Surrogate-model predictions

When the V_O defect and In at a site normally held by Hf side by side in HfO2 (Pca21) is calculated with ML-HSE06, the Fermi-level-dependent binding energy at the host's own trapped hole's level is 0.49 eV.